tetragonal BiF₉Pb₂Se (I4) by ML-r2SCAN and r2SCAN+rVV10 => low-frequency dielectric constant 22.4
amorphous Mg-W-O-N (cation ratio Mg:W = 70:30, N/(N+O) = 0.38) by ML-r2SCAN with HSE06's shift (remark: a learned potential made the glass; this method failed a lab check) => estimated Tauc gap 3.60 eV
amorphous Al-Mg-O-N (cation ratio Al:Mg = 79:21, N/(N+O) = 0.52) by ML-r2SCAN (remark: a learned potential made the glass) => static relative permittivity 9.7
BaGd2TaNbO9 (C2/c) by ML-HSEsol (remark: without LO-TO splitting) => maximum zone-center phonon frequency (no LO-TO splitting) 868 cm^-1
rhombohedral Ag₃Ca₂O₆Sb (R-3c), (11-20)-oriented surface by ML-r2SCAN => valence band maximum below the vacuum level 4.95 eV
Rh(001)/rutile-type MgF₂(100) by ML-r2SCAN+rVV10 with HSE06 band edges => n-type SBH 3.22 eV
amorphous Al-Si-La-O-N (cation ratio Al:Si:La = 60:21:19, N/(N+O) = 0.08) by an ML model of a learned potential => density (d) 3.64 g/cm^3
cubic IrB (iridium monoboride) (F-43m) by ML-HSEsol (remark: without LO-TO splitting) => maximum zone-center phonon frequency (no LO-TO splitting) 659 cm^-1
InAlAs₂(110)–Gd₃Si₅ interface by ML-r2SCAN => interface energy per unit area -0.03 J/m2
tetragonal In₂O₃Si (I-42m), (001)-oriented surface by ML-r2SCAN => work function φ 4.05 eV
Ir₃Tc deposited on amorphous SiO₂ by ML-r2SCAN (remark: a learned potential made the glass; this method failed a lab check) => effective work function (EWF) 4.72 eV
monoclinic BaMn₈O₄₂Pt₃Ru₆Sr₇ (P2₁) by ML-r2SCAN+U => B0 152 GPa
orthorhombic LaRhO₃(001) contacted by tetragonal TaMoN(001) by ML-r2SCAN+rVV10 with HSE06 band edges (remark: this method failed a lab check) => n-type SBH 0.96 eV
cubic InRhTiV (F-43m) by ML-r2SCAN+rVV10 => lattice contribution to the thermal conductivity at room temperature (directional average, single isotope per element, r2SCAN + BTE) 10.3 W/(m·K)
Sc2As2Se3O (Cm) by ML-r2SCAN (remark: without LO-TO splitting) => maximum zone-center phonon frequency (no LO-TO splitting) 500 cm^-1
amorphous La₀.₈P₀.₂O₁.₇ on top of 4H-SiC by ML-r2SCAN with hybrid band edges (remark: a learned potential made the glass; this method failed a lab check) => conduction band discontinuity (barrier for electrons) 1.13 eV
orthorhombic AgS₅Y₇ (Cmcm) by ML-r2SCAN => plasma frequency ωp 2.64 eV
NiAlGe (F-43m) by ML-r2SCAN+rVV10 => estimated bandgap 0.00 eV
GdRu3B2 (P6/mmm) by ML-PBEsol => electron-phonon resistivity at 300 K 32.7 μΩ·cm
CrSe2O5 (C2/c) by ML-r2SCAN+rVV10 => electron band mass 2.43 m0
orthorhombic AgBiO₄Ru (Pnma), native O interstitial by ML-DD-RSH-CAM (remark: further charges may be stable) => charge-state transition level (+1/0) referenced to the VBM 0.71 eV
cubic Ar(111)/tetragonal Hf₃Ge₂(100) by ML-r2SCAN+rVV10 (remark: this method failed a lab check) => work of interfacial separation 0.31 J/m2
hexagonal Nb₃Te₄(11-20)/hexagonal AlN(11-20) by ML-r2SCAN+rVV10 (remark: this method failed a lab check) => work of interfacial separation 0.61 J/m2
monoclinic B₁₂Mn₃₁NSn₈ (Pm), (001)-oriented surface by an ML model of the study of adsorption in HSE06+D4 (starting from r2SCAN's structures) => H* adsorption energy ΔE_ads (hybrid DFT, HSE06+D4) -0.62 eV